Surrogate-model predictions for known or invented materials (not calculations):

We ran ML-r2SCAN + spin-orbit coupling on C14H19IN2 in P-1 and found that its valence-band spin-splitting coefficient α is 0.0000 eV Å. When N8H5FCl4 in P21/m is calculated with ML-r2SCAN + spin-orbit coupling, the valence-band spin-splitting coefficient α is 0.0000 eV Å. We ran ML-r2SCAN + spin-orbit coupling on BiAsF6 in P-1 and found that its valence-band spin-splitting coefficient α is 0.0000 eV Å. We ran ML-r2SCAN + spin-orbit coupling on C9H9Cl3 in Cmcm and found that its valence-band spin-splitting coefficient α is 0.0000 eV Å.